1. tetragonal CuMnAs(001)/rhombohedral NaInSe₂(101̄4) junction: ML-r2SCAN+rVV10 (remark: this method failed a lab check) work per unit area to separate the interface into two free surfaces 1.42 J m-2
2. orthorhombic La₃TaO₇(001)/monoclinic TaTe₂(201̄) junction: ML-r2SCAN+rVV10 (remark: this method failed a lab check) work per unit area to separate the interface into two free surfaces 0.42 J m-2